# Estimates from a network trained on simulations for known or invented materials

With ML-r2SCAN, we obtain for Pd₆BAl₂ [C2/m, no. 12] a 633 nm reflectance of 60 %.

Calculations on Ca₂CoPd₃Ga₄ [P4̄m2, no. 115] with ML-r2SCAN yield a 633 nm reflectance of 69 %.

With ML-r²SCAN+rVV10, we obtain for Y₄AsSe₃ [I4/mmm, no. 139] a 633 nm reflectance of 49 %.

Calculations on SmNiSi3 [Cmmm] with ML-r2SCAN yield a 633 nm reflectance of 52 %.

Calculations on Mo₅ZrN₆ [C2/m, no. 12] with ML-r2SCAN yield a 633 nm reflectance of 61 %.

With ML-r2SCAN, we obtain for Ti₃WC₄ [I4/mmm, no. 139] a 633 nm reflectance of 35 %.

With ML-r2SCAN, we obtain for ZnPt7P2 [I4/mmm] a 633 nm reflectance of 59 %.

With ML-r2SCAN, we obtain for Pd4IrZn [I422] a 633 nm reflectance of 70 %.

With ML-r2SCAN, we obtain for Hf₄PtGaN₂ [P6̄m2, no. 187] a 633 nm reflectance of 54 %.

With ML-r2SCAN, we obtain for Ti₃B₄ [Immm, no. 71] a 633 nm reflectance of 49 %.

With ML-r2SCAN, we obtain for Ta₂O₃ [I4/mmm, no. 139] a 633 nm reflectance of 45 %.

With ML-r2SCAN, we obtain for Ta5Mo4Ir [P4/mmm] a 633 nm reflectance of 61 %.

With ML-r2SCAN, we obtain for FeCo3B3Te5 [I4/mcm] a 633 nm reflectance of 48 %.

Calculations on Ca₁₆AlZn₁₀Ga₇ [R3, no. 146] with ML-r2SCAN yield a 633 nm reflectance of 61 %.

With ML-r2SCAN, we obtain for TaVTi₂ [P4/mmm, no. 123] a 633 nm reflectance of 51 %.

With ML-r2SCAN, we obtain for ScPt₄Zn₂Al [R3̄m, no. 166] a 633 nm reflectance of 60 %.

Calculations on Sr₃AgIn₃Ga₂ [P6̄2m, no. 189] with ML-r2SCAN yield a 633 nm reflectance of 64 %.

Calculations on Fe₅Ni₆Pd₂N₂ [P4mm, no. 99] with ML-r2SCAN yield a 633 nm reflectance of 58 %.

Calculations on Sr₂Ca₇InRh₁₇Au [Pm, no. 6] with ML-r2SCAN yield a 633 nm reflectance of 66 %.

Calculations on Mn2SiSb3 [Pmmm] with ML-r2SCAN yield a 633 nm reflectance of 59 %.

With ML-r2SCAN, we obtain for Y₃Pd₅ [Cmcm, no. 63] a 633 nm reflectance of 52 %.

Calculations on HfRhPdAu [Pmmm, no. 47] with ML-r2SCAN yield a 633 nm reflectance of 59 %.

Calculations on Ba₆Al₄In₂Si₃Pd₁₀ [I4̄, no. 82] with ML-r2SCAN yield a 633 nm reflectance of 55 %.

Calculations on Pr₂NiCu₃Ge₄ [P1, no. 1] with ML-r2SCAN yield a 633 nm reflectance of 51 %.

With ML-r2SCAN, we obtain for Y₈Mn₁₂Nb₃Zn₆ [I4mm, no. 107] a 633 nm reflectance of 56 %.

With ML-r2SCAN, we obtain for Ta₄Mg₃ [P6/mmm, no. 191] a 633 nm reflectance of 60 %.

Calculations on Ba2NiAs2 [C2/m] with ML-r2SCAN yield a 633 nm reflectance of 37 %.

With ML-r2SCAN, we obtain for Pr₂MgScGa₇Ni₅ [I4/mmm, no. 139] a 633 nm reflectance of 54 %.

Calculations on Eu3InO [P63/mmc] with ML-r2SCAN yield a 633 nm reflectance of 44 %.

Calculations on TiNbMoFe [F4̄3m, no. 216] with ML-r2SCAN yield a 633 nm reflectance of 60 %.

With ML-r²SCAN+rVV10, we obtain for Pd2IrSe6 [C2/m] a 633 nm reflectance of 51 %.

Calculations on FeCoAs₂ [Pmn2₁, no. 31] with ML-r2SCAN yield a 633 nm reflectance of 52 %.